Estimated by a model fitted to DFT

* P21/c MoO2(010) on Pm-3m SrMg(100): ML-estimated r2SCAN+rVV10 work of separation 2.21 J/m2
* YSi(111)/Hf3Si2(100) stack: ML-estimated r2SCAN+rVV10 work of separation 2.45 J/m2
* MoB(001)/Ti(10-10) stack: ML-estimated r2SCAN+rVV10 work of separation 4.99 J/m2
* ZrIr3(100)/LaMg3(100) stack: ML-estimated r2SCAN+rVV10 work of separation 3.93 J/m2
* Ti8C5(01-12)/ErSb(100) stack: ML-estimated r2SCAN+rVV10 work of separation 2.28 J/m2
* SrHg(100)/Ni3Sn4(20-1) stack: ML-estimated r2SCAN+rVV10 work of separation 1.97 J/m2
* Pm-3m HoHg(100) on Fm-3m InTe(111): ML-estimated r2SCAN+rVV10 work of separation 2.5 J/m2
* TiSi(001)/HoHg(110) stack: ML-estimated r2SCAN+rVV10 work of separation 2.33 J/m2
* Cr(110)/Rh2P(100) stack: ML-estimated r2SCAN+rVV10 work of separation 5.22 J/m2
* Rb2O(100)/RuGe(100) stack: ML-estimated r2SCAN+rVV10 work of separation 0.63 J/m2
* PtGeSe(010)/KF(100) stack: ML-estimated r2SCAN+rVV10 work of separation 0.26 J/m2
* AgMg(110) on ZrSi(210) (FeB structure): ML-estimated r2SCAN+rVV10 (remark: this method has passed no lab check, and failed one on pairs that react) work of separation 2.13 J/m2